Surrogate-model predictions

formula  method  remark  result
ZrN(100) [Fm-3m] grown on Mn2Au(103) [I4/mmm]  surrogate r²SCAN+rVV10  -  work of separation per unit area 1.99 J/m2
Pt3Sn(111) on CoSi(001) (FeSi structure)  surrogate r²SCAN+rVV10  this method has passed no lab check, and failed one on pairs that react  interface separation energy 3.29 J/m2
Nb5N6(0001) [P63/mcm] grown on HfTe2(0001) [P-3m1]  surrogate r²SCAN+rVV10  -  work of separation per unit area 1.5 J/m2
Ru(10-11) [P63/mmc] grown on NbPd3(112) [I4/mmm]  surrogate r²SCAN+rVV10  -  work of separation per unit area 5.08 J/m2